Machine-learning estimates, not calculations

Formula & Space group & Case & Method & Remark & Result \\
\hline
4H-SiC & - & nearest-neighbour configuration of a vacancy left by a missing Si atom and substitutional Bi on the C site & ML-predicted HSE06 & shallow levels aren't counted & transition level for +2/+1 relative to the VBM 0.3 eV \\
rhombohedral LaAlO3 & R-3c & Zr in place of one La atom beside N replacing an O atom & ML-estimated HSE06 & shallow levels aren't counted & +2/+1 charge-state transition energy above the VBM 1.37 eV \\
HfZrO4 & Pc & complex of barium in place of one hafnium atom and cadmium in place of one zirconium atom, an ordered alloy & ML-estimated HSE06 & shallow levels aren't counted & thermodynamic -2/-4 level above the valence band 2.11 eV \\
wurtzite GaN & - & Ni interstitial paired with C on the N sublattice at nearest-neighbour distance & estimated HSE06 & shallow levels aren't counted & energy of the 0/-1 transition above the valence band top 2.54 eV \\